Rough figures, taken from calculations and perturbed at random.

As for P on Si's site next to interstitial O in beta-Si3N4 (P63/m), the binding energy (positive if they attract) (between neutral defects) with approximate hybrid DFT (HSE06) comes out at about 3.01 eV.
Based on approximate hybrid DFT (HSE06), the metastable transition level above valence band (-1/-2) for a C-for-Al substitution next to a N-for-O substitution (C_Al–N_O) in α-alumina (R-3c) is estimated at about 5.07 eV.
As for vacancy-assisted diffusion of substitutional N on O sites in zircon-type ZrSiO4 (I41/amd, q = +1) (remark: In r2SCAN a form with the empty site further from the guest, or the host further rearranged, lies up to 0.5 eV below the lowest compact form; The r2SCAN search in 96 sites also met a path whose top is at only about 1.8 eV), the top of the highest hop in which the guest moves with approximate hybrid DFT (HSE06) comes out at 2.4 eV.
The approximate hybrid DFT (HSE06) prediction for the binding energy (positive if they attract) (between neutral defects) of a F-for-O substitution next to an O vacancy defect (F_O–Vac_O) in rhombohedral lanthanum aluminate is about 0.32 eV.
Turning to PtS2 on ZrNBr, the approximate r²SCAN+rVV10 with HSE06 band edges electron barrier from the lower sheet into the upper amounts to 0.1 eV.
The approximate DFT (r2SCAN) number for the migration barrier (in all three dimensions) of interstitial Hf diffusion in 3C-silicon carbide (F-43m, q = +4) is 2.4 eV.
Result for Bi substituting for As at the AlAs/GaAs(001) heterointerface (at a coverage of 0.78 × 10¹⁴ atoms cm⁻²), approximate DFT (r2SCAN) level, segregation energy (from the interior of GaAs): about -0.09 eV.
With approximate DFT (r2SCAN), the lowest energy found relative to the nearest pair (charge -3, 4.05 Å apart) for a Mg-for-Zr substitution next to a N-for-O substitution (Mg_Zr–N_O) in monoclinic zirconia (P21/c) is -0.30 eV.
The approximate PBE0 functional places the transition level above valence band (+2/0) for O on N's site next to S on N's site in wurtzite AlN (P63mc) at about 5.17 eV.
The approximate DFT (r2SCAN) result for the lowest energy found relative to the nearest pair (charge -2, 4.76 Å apart) of an Al-for-Sn substitution next to a Ga-for-Sn substitution (Al_Sn–Ga_Sn) in rutile tin dioxide (P42/mnm) is about -0.23 eV.
For Fm-3m LuS(100) on P-4m2 AlInAs2(001) [zincblende (100)] (remark: this method failed a lab check: work of separation), the work of separation expected from approximate r²SCAN+rVV10 is about 1.02 J/m².
For Sb substituting for P at the In0.5Al0.5P/In0.5Ga0.5P(001) heterointerface (at a coverage of 1.55 × 10¹⁴ atoms cm⁻²), we find the approximate hybrid DFT (HSE06) segregation energy (from the interior of In0.5Ga0.5P) to be about 0.02 eV.
With exchange and correlation described by approximate r²SCAN+rVV10 with HSE06 band edges, the conduction offset (film less substrate) for the orthorhombic BaTiO3(010)/SrS(100) interface is -1.21 eV.
For the MoSeTe/BiI3 vdW heterojunction, we find the approximate r²SCAN+rVV10 with HSE06 band edges electron barrier from the lower sheet into the upper to be 1.35 eV.
